Estimates from a network trained on simulations for possibly hypothetical materials:

| compound | space group | system | theory | remark | result |
|---|---|---|---|---|---|
| In0.75Ga0.25P/Zn0.5625Mg0.4375S0.4375Te0.5625 on Zn0.125Cd0.875Se(001) | - | - | ML-HSE06 + spin-orbit coupling | this method failed a lab check | valence band offset (In₀.₇₅Ga₀.₂₅P relative to Zn₀.₅₆₂₅Mg₀.₄₃₇₅S₀.₄₃₇₅Te₀.₅₆₂₅) 0.32 eV |
| RbAlO₂ | P6₃/mmc | - | ML-r2SCAN | - | electron effective mass 0.42 m₀ |
| ZnGeO3 | R-3 | Br on O's site | ML-r2SCAN with HSE06 band edges | further charges may be stable | E(+1/0) - E_VBM 4.33 eV |
| HfCoC₄ | Cmmm | (221) surface | ML-PBEsol | - | γ_surf 1.18 J m⁻² |